These calculated values have been blurred a little, so none is exact.

Next is a substitutional N impurity at the O site (N_O) in bixbyite In2O3, where approximate DFT (r2SCAN) puts the metastable (+2/+1) CTL above the VBM at about 1.08 eV.
In this work, the ΔE relative to the closest pair (lowest found, q = +1, d = 4.37 Å) for Hf on Al's site next to Y on Al's site in wurtzite AlN (P63mc) at the approximate DFT (r2SCAN) level is about -0.14 eV.
The table lists the approximate hybrid DFT (HSE06) binding energy for neutral defects (> 0 is attractive) for C on Si's site next to a vacancy of Si in diamond cubic Si (Fd-3m) as 0.43 eV.
For Lu3Si5 on AlN(0001) (remark: this method failed its lab check), approximate r2SCAN with HSE06 band edges gives the electron injection barrier as 2.46 eV.
Approximate DFT (r2SCAN) puts the unrelaxed Wad for Mo3Ti on amorphous ZrO2 (remark: a learned potential made the glass) at 3.4 J/m^2.
If approximate hybrid DFT (HSE06) is used for the interface of Ge on Si0.25Ge0.75(001) (remark: the alloy is an ordered stand-in), the resulting electron barrier from Si0.25Ge0.75 into Ge is about 0.00 eV.
Applied to a vacancy of Se next to a vacancy of Se in zinc-blende ZnSe (F-43m), approximate hybrid DFT (HSE06) gives the binding energy for Fermi energy at mid-gap (> 0 is attractive) as about 0.17 eV.
For a system consisting of a film of LuB2 on AlGaN2(0001) (remark: this method failed its lab check), the approximate r2SCAN with HSE06 band edges electron injection barrier is 2.19 eV.
Within the approximate r2SCAN (VASP, relaxed, force limit: 0.01, spin orbit: False) approximation, the electron Schottky barrier shift ΔφBn for substitutional Sn on Si site 1 of plane 3, with 4 Si nearest neighbors, in wide sample 7 of an amorphous Ti0.50Si0.50 contact to Si takes the value about -0.02 eV.
The approximate PBE0 number for the (+2/+1) CTL above the VBM of the N-Sr pair (N_O–Sr_La) in hexagonal La2O3 (P-3m1) (remark: the host may rearrange around N_O–Sr_La(+2); the host may rearrange around N_O–Sr_La(+1)) is 2.0 eV.
The short answer is that the approximate DFT (r2SCAN) migration barrier Em in the [0 0 1] direction for interstitial Zn diffusion in orthorhombic Si2N2O (Cmc2_1, +2 charge state) is about 0.96 eV.
With approximate hybrid DFT (HSE06), the metastable (+1/0) CTL below the CBM for Ge on Al's site next to interstitial O in alpha-Al2O3 (R-3c) is about 4.26 eV.
For a system consisting of the Zn-Zn pair (Zn_Al–Zn_Al) in wurtzite AlN (P6_3mc), the approximate PBE0 binding energy for Zn_Al^{×} + Zn_Al^{•} -> (Zn_Al–Zn_Al)^{•} (> 0 is attractive) is 0.06 eV.
